Source of all values: a machine-learned model estimating the named method's output, not calculations or measurements. Some random noise has been added.

The entry for the Ba_Ga substitutional defect and a vacancy left by a missing Ga atom side by side in β-Ga2O3 records the ML-HSE06 neutral-pair binding energy (positive when the pair is more stable than its separate neutral parts) as about 3.08 eV.
The ML-HSE06 defect binding energy (pair and separate parts all uncharged, positive means bound) for a single Mo interstitial next to an extra Ru atom between lattice sites in zinc-blende InP is 2.2 eV.
The entry for the first-neighbour pair formed by one Mn atom in place of a host W atom and substitutional Sn on the W site in monolayer WS2 records the ML-HSE06 neutral binding energy (referenced to the two isolated neutral defects, positive if pairing is favoured) as 1.5 eV.
Density functional theory with ML-HSE06 puts the pair binding energy (energy of the isolated neutral defects minus that of the neutral pair) for the nearest-neighbour pair of a single Ga atom replacing Ce and O at an interstitial site in fluorite CeO2 at 0.4 eV.
The ML-HSE06 pair binding strength (energy by which the neutral pair lies below its separate neutral constituents) for Hf0.5Zr0.5O2 in hafnia's polar orthorhombic form, with Hf and Zr in alternate (001) planes containing one F atom in place of a host O atom and a single Al interstitial as nearest neighbours is 0.02 eV.
The short answer is that the ML-HSE06 defect-pair binding energy (all species neutral, positive for attraction) for a pair of adjacent defects in fluorite CeO2 comprising a single Nb interstitial and Zr occupying one Ce site is 1.1 eV.
ML-HSE06 | one Nb atom in an interstitial position adjacent to the Sc interstitial in rock-salt MgO | neutral complex binding energy | about 4.44 eV
[ML-HSE06] The pairwise binding energy for the 1NN complex of a single C interstitial with one Si atom in place of a host N atom in bulk hexagonal BN (remark: all defects neutral) is 4.84 eV.
Property: binding energy (cost of moving the two defects far apart, all species neutral); system: the Pt-on-B substitution and F substituting for N in adjacent positions in the bulk hexagonal BN lattice; ML-HSE06 value: about 5.9 eV.
The short answer is that the ML-HSE06 association energy (energy released on pairing, with all species neutral) for an extra Cl atom between lattice sites as a nearest neighbour of one Al atom in place of a host Ti atom in TiO2 (P42/mnm) is about 1.59 eV.
When a complex of the Sb-on-As substitution and vanadium on the Ga sublattice at nearest-neighbour separation in zinc-blende GaAs is treated with ML-HSE06, the neutral-pair binding energy (positive when the pair is more stable than its separate neutral parts) is 0.5 eV.
What does ML-HSE06 give for the neutral complex binding energy of a single Au adatom in the first coordination shell of Zn at a site normally held by Te in monolayer MoTe2? 1.67 eV.
The ML-HSE06 data give the association energy (energy released on pairing, with all species neutral) for O at an interstitial site next to Cl at a site normally held by O in Cu2O as 1.8 eV.
If ML-HSE06 is used for the first-neighbour pair formed by Zn at a site normally held by Si and Bi at a site normally held by O in hafnon, HfSiO4, the resulting binding energy (neutral pair relative to its separate neutral parts, positive if bound) is about 6.3 eV.
With ML-HSE06, the defect-pair binding energy for substitutional As on the O site and a vacancy on the Ga sublattice in adjacent positions in the crystalline InGaZnO4, with Ga and Zn ordered in rows lattice (remark: all defects neutral) is about 6.05 eV.
When the Zn_i defect taken up by the O vacancy in cuprite Cu2O is treated with ML-HSE06, the pair binding energy (neutral charge states, negative if unbound) is 1.3 eV.
The table lists the ML-HSE06 pair binding energy for one Fe atom in an interstitial position adjacent to one Hf atom in an interstitial position in tetragonal SrTiO3 (remark: all defects neutral) as 0.53 eV.
Note that the ML-HSE06 pair stabilization energy (energy saved by combining two neutral defects into a neutral complex) for P occupying one S site and one Ti atom in place of a host Mo atom on neighbouring sites in bulk 2H-MoS2 is about 0.15 eV.
